compound  symmetry  functional  unscreened intraband plasma energy [eV]
Au2Ru8Cu  C2/m  ML-r2SCAN  4.3
SbPtSe  R-3m  ML-r2SCAN  4.2
La2YIn9  P4/mmm  ML-r2SCAN  5.4
RhMgSi2  I41/amd  ML-r2SCAN  4.2
CaYBi  I4/mmm  ML-r2SCAN+rVV10  2.8
Zr3N2O  C2/m  ML-r2SCAN  4.8
Cr5F2  C2/m  ML-r2SCAN  2.2
Sr5LaIn6Pd5  P312  ML-r2SCAN  3.0
SCuRh  I4mm  ML-r2SCAN  3.3
NiBi2  I4/mmm  ML-r2SCAN  5.6
Y3In2Pd2  C2/m  ML-r2SCAN  3.2
Al2PtSi2  Imm2  ML-r2SCAN  5.1
Hf4Ir2In5  P2/m  ML-r2SCAN  3.4
Sr14Ta5Pt50W4  P312  ML-r2SCAN  1.9
CaNbPt6  P4/mmm  ML-r2SCAN  3.3
HfGeIr2  P4/mmm  ML-r2SCAN  5.6
Ru4InPt5  P4/mmm  ML-r2SCAN  5.8
MgRh4Ir3  C2/m  ML-r2SCAN  5.4
RhPdAuZn  F-43m  ML-r2SCAN  5.0
Fe2BeAl3  Fd-3m  ML-r2SCAN  1.7
Sr6Zn5Sn  Cmmm  ML-r2SCAN  3.5
InNi2Te3Mo2  R3  ML-r2SCAN+rVV10  1.6
Mg2Ag5Cd5  C2/m  ML-r2SCAN  7.5
La3YScGa3As8  Cmmm  ML-r2SCAN+rVV10  2.0